Surrogate-model predictions

ML-HSE06 hybrid DFT run on alpha-Al2O3 in R-3c, Mo on Al's site next to Sn on Al's site finished: association energy (isolated defects minus complex) for neutral defects = 0.67 eV
estimated HSE06 hybrid DFT run on monoclinic HfO2 in P21/c, Be on Hf's site next to S on O's site finished: association energy (isolated defects minus complex) for Be_Hf′′ + S_O•• ⇌ (Be_Hf–S_O)× = 3.2 eV